- Y$_{2}$O$_{2}$S in P6$_{3}$/mmc, at 300 K: ML-DFT-r2SCAN percent of heat-carrying phonon scattering due to four-phonon processes 3.3